Estimated by a model fitted to DFT

ML-predicted HSE06 gives the +3 state of interstitial La in wurtzite BeO a kinetic barrier to long-range diffusion of 2.58 eV.
ML-estimated r2SCAN gives Te(O) diffusing via V(O) with charge +2 in Al2O3 (corundum) a migration barrier of 3.1 eV.